These calculated values have been blurred a little, so none is exact

| Crystal | Symmetry | Case | Theory | Remark | Result |
|---|---|---|---|---|---|
| BN | F-43m, No. 216 | substitutional carbon impurity at the boron site adjacent to a substitutional magnesium impurity at the boron site | approximate HSE06 | - | binding energy (positive if they attract) (C_B(-1) + Mg_B(-1) → C_B–Mg_B(-2)) -0.49 eV |
| ordered Hf0.5Zr0.5O2 | Pc, No. 7 | substitutional strontium impurity at the hafnium site adjacent to an oxygen monovacancy, ordered mixed crystal | approximate HSE06 | the host may rearrange around Sr_Hf–v_O(+2) | transition level above valence band (+2/0) 1.16 eV |
| AlN | - | substitutional calcium impurity at the aluminum site adjacent to a substitutional zinc impurity at the aluminum site | approximate HSE06 | - | binding energy (positive if they attract) (Ca_Al(-1) + Zn_Al(-1) → Ca_Al–Zn_Al(-2)) -0.59 eV |
| InP | - | substitutional tin impurity at the indium site adjacent to a phosphorus monovacancy | approximate HSE06 | at or just beyond a band edge in HSE06 | transition level above valence band (0/-1) 1.58 eV |
| rhombohedral LaAlO3 | - | interstitial silver (Ag(i)) diffusion, q = +1 | approximate r2SCAN | - | migration barrier (in all three dimensions) 1.5 eV |
| bixbyite In2O3 | - | substitutional zirconium impurity at the indium site adjacent to an indium monovacancy | approximate HSE06 | Zr_In–v_In(+2) can rearrange into a lower defect; the host may rearrange around Zr_In–v_In(+2); the host may rearrange around v_In(+1) | binding energy (positive if they attract) (Zr_In(+1) + v_In(+1) → Zr_In–v_In(+2)) 0.64 eV |
| rhombohedral YOF | - | interstitial zinc (Zn(i)) diffusion, q = +2 | approximate r2SCAN | - | migration barrier (within the (0 0 1) plane) 3.24 eV |
| θ-Al2O3 | - | substitutional nitrogen impurity at the oxygen site adjacent to a substitutional nitrogen impurity at the oxygen site | approximate HSE06 | - | binding energy (positive if they attract) (N_O(0) + N_O(0) → N_O–N_O(0)) 1.92 eV |
| zinc-blende GaAs | F-43m | S on As's site next to S on As's site | approximate HSE06 | the host may rearrange around S_As–S_As(0) | transition level below conduction band (+2/0) 0.14 eV |
| GaP | - | substitutional silicon impurity at the phosphorus site | approximate HSE06 | - | transition level above valence band (0/-1) 0.01 eV |
| ZrO2 | P21/c | F migration by the interstitial mechanism, monoclinic, charge +1 | approximate HSE06 | The r2SCAN search in 96 sites also met a path whose top is at only about 1.8 eV; The lowest form's or the saddle's largest moves, in the smaller cell and then in HSE06, add up to over 0.8 Å, so HSE06's value is less sure; At the highest saddle the closed shell isn't the lowest electronic state; If the spin changes on the way, to 2 unpaired electrons, the barrier in r2SCAN could be as low as 1.91 eV | migration barrier (within the (1 0 0) plane) 2.31 eV |
| cubic BAs | F-43m, No. 216 | substitutional silicon impurity at the boron site adjacent to a boron monovacancy | approximate HSE06 | - | binding energy (positive if they attract) (between neutral defects) 2.22 eV |
| 4H-SiC | - | substitutional nitrogen impurity at the carbon site adjacent to a substitutional titanium impurity at the silicon site | approximate HSE06 | - | binding energy (positive if they attract) (N_C(+1) + Ti_Si(-1) → N_C–Ti_Si(0)) 1.32 eV |
| β-Ga2O3 | C2/m, No. 12 | substitutional carbon impurity at the oxygen site adjacent to a substitutional hafnium impurity at the gallium site | approximate HSE06 | - | binding energy (positive if they attract) (C_O(0) + Hf_Ga(+1) → C_O–Hf_Ga(+1)) -0.68 eV |
| rutile SnO2 | - | interstitial arsenic (As(i)) diffusion, q = +5 | approximate HSE06 | - | migration barrier (along [0 0 1]) 0.83 eV |
| GaN | - | substitutional manganese impurity at the gallium site adjacent to a substitutional sulfur impurity at the nitrogen site | approximate HSE06 | - | transition level above valence band (+2/+1) 0.47 eV |
| 2H-MoS2 | - | substitutional carbon impurity at the sulfur site adjacent to a substitutional tantalum impurity at the molybdenum site | approximate HSE06 | - | transition level above valence band (-1/-2) 1.4 eV |
| HfO2 | Pca21, No. 29 | substitutional strontium impurity at the hafnium site adjacent to an oxygen monovacancy | approximate HSE06 | - | binding energy (positive if they attract) (Sr_Hf(-2) + v_O(0) → Sr_Hf–v_O(-2)) 0.57 eV |
| diamond cubic Si | Fd-3m | In on Si's site next to a vacancy of Si | approximate HSE06 | the host may rearrange around v_Si(-2) | binding energy (positive if they attract) (Fermi level at the conduction band's bottom) 1.44 eV |
| wurtzite ZnO | P63mc | Ga on Zn's site next to interstitial H | approximate HSE06 | - | binding energy (positive if they attract) (Ga_Zn(+1) + H_i(+1) → Ga_Zn–H_i(+2)) -0.58 eV |
| β-Si3N4 | P63/m, No. 176 | substitutional boron impurity at the silicon site adjacent to a substitutional boron impurity at the silicon site | approximate HSE06 | - | binding energy (positive if they attract) (Fermi level at mid-gap) -0.05 eV |
| alpha-quartz GeO2 | P3121, No. 152 | substitutional aluminum impurity at the germanium site adjacent to a substitutional silicon impurity at the germanium site | approximate HSE06 | - | transition level above valence band (+1/0) 0.76 eV |
| ZnSe | - | substitutional aluminum impurity at the zinc site adjacent to a selenium monovacancy | approximate HSE06 | the host may rearrange around Al_Zn–v_Se(-1) | transition level above valence band (+1/-1) 2.18 eV |
| orthorhombic Si2N2O | - | interstitial phosphorus (P(i)) diffusion, q = -1 | approximate HSE06 | - | migration barrier (along [0 0 1]) 1.39 eV |
| α-quartz SiO2 | - | interstitial hydrogen (H(i)) diffusion, q = +1 | approximate r2SCAN | - | migration barrier (along [0 0 1]) 0.57 eV |
| bulk 2H-WS2 | - | interstitial antimony (Sb(i)) diffusion, q = 0, unpaired electrons: 1 | approximate r2SCAN | r2SCAN's barrier changed by -0.34 eV from the smaller supercell to the larger, so it may not be converged in the cell's size | migration barrier (within the (0 0 1) plane) 0.54 eV |
| hcp Co | - | migration of the Re(Co)–V(Co) pair | approximate r2SCAN | - | migration barrier (in all three dimensions) 1.25 eV |
| C | Fd-3m | As on C's site next to N on C's site | approximate HSE06 | - | transition level above valence band (+2/+1) 2.21 eV |
| hexagonal La2O3 | P-3m1, No. 164 | substitutional silicon impurity at the lanthanum site adjacent to a substitutional silicon impurity at the lanthanum site | approximate HSE06 | the host may rearrange around Si_La–Si_La(-2) | binding energy (positive if they attract) (Si_La(-1) + Si_La(-1) → Si_La–Si_La(-2)) 1.1 eV |
| CaF2 | Fm-3m, No. 225 | calcium monovacancy adjacent to a calcium monovacancy | approximate HSE06 | the host may rearrange around v_Ca–v_Ca(0); the host may rearrange around v_Ca(0) | binding energy (positive if they attract) (between neutral defects) 0.84 eV |
| orthorhombic NiSi | - | migration of the Ge(Si)–V(Si) pair | approximate r2SCAN | - | migration barrier (along [0 1 0]) 1.88 eV |
| InGaZnO4 | P2/m, No. 10 | gallium on the zinc site adjacent to an indium monovacancy, ordered mixed crystal | approximate HSE06 | Ga_Zn–v_In(+2) can rearrange into a lower defect; the host may rearrange around Ga_Zn–v_In(+2); a lower state of Ga_Zn–v_In(+2) may be missing; Ga_Zn–v_In can rearrange into a lower defect; the host may rearrange around v_In(0) | binding energy (positive if they attract) (Ga_Zn(+1) + v_In(0) + h⁺ → Ga_Zn–v_In(+2)) 0.42 eV |